Estimates for ideal, clean interfaces

When a film of Pnma Sr₂Ge(100) on R3̄m MgCN₂(011̄2) is calculated with surrogate r²SCAN+rVV10, the interface separation energy is 0.69 J/m².

We ran surrogate r²SCAN+rVV10 on a film of Immm V₃B₄(001) on P6₃mc CdS(101̄0) (remark: this method failed a lab check: work of separation) and found that its interface separation energy is 1.91 J/m².

We ran surrogate r²SCAN+rVV10 on a film of P4/mbm YB₄(001) on P6₃/mmc Zn(0001) and found that its interface separation energy is 2.17 J/m².

When a film of I4/mmm Sr₄P₂O(001) on C2/m Ga₂O₃(100) is calculated with surrogate r²SCAN+rVV10, the interface separation energy is 0.86 J/m².

We ran surrogate r²SCAN+rVV10 on P21/m ZrSe3(001) on Pnma GeSe(001) and found that its interface separation energy is 0.27 J/m².

We ran surrogate r²SCAN+rVV10 on I4/mmm TiAl3(001) on R-3m Cs2O(10-14) (remark: this method failed a lab check: work of separation) and found that its interface separation energy is 0.64 J/m².

We ran surrogate r²SCAN+rVV10 on a film of Pnma Ir₃Si₄(100) on Cmcm VB(010) and found that its interface separation energy is 4.78 J/m².

When a film of Fd3̄m Ge(110) on Cmcm BaPdS₂(010) is calculated with surrogate r²SCAN+rVV10, the interface separation energy is 0.69 J/m².

When a film of P6₃/mmc Co(101̄0) on Pnma BaCO₃(001) is calculated with surrogate r²SCAN+rVV10 (remark: this method failed a lab check: work of separation), the interface separation energy is 0.45 J/m².

We ran surrogate r²SCAN+rVV10 on a film of C2/m TiO(201̄) on Fm3̄m PbS(110) (remark: this method failed a lab check: work of separation) and found that its interface separation energy is 1.34 J/m².

We ran surrogate r²SCAN+rVV10 on a film of I4/mmm MoSi₂(001) on Fd3̄m Si(110) (remark: this method failed a lab check: work of separation) and found that its interface separation energy is 2.6 J/m².

When a film of P4/mmm FePt(100) on Pnma Ir₂Si(010) is calculated with surrogate r²SCAN+rVV10, the interface separation energy is 4.3 J/m².